Estimated by a model fitted to DFT

Formula & Functional & Remark & Result \\
\hline
tetragonal Ta₂Ni (211) deposited on cubic Pd₁₆S₇ (110) & estimated r2SCAN+rVV10 & - & work of interfacial separation 4.3 J/m2 \\
interface between Ru (0001) and Al-terminated Ta₂AlC (0001) & estimated r2SCAN+rVV10 & this method has passed no lab check, and failed one on pairs that react & work of separation (WoS) 4.69 J/m2 \\
rutile IrO₂ (100) deposited on hexagonal YCu₅ (101̄0) & estimated r2SCAN+rVV10 & - & work of interfacial separation 4.34 J/m2 \\
orthorhombic Ru₂Si (001) deposited on fcc Rh (100) & estimated r2SCAN+rVV10 & - & work of interfacial separation 4.82 J/m2 \\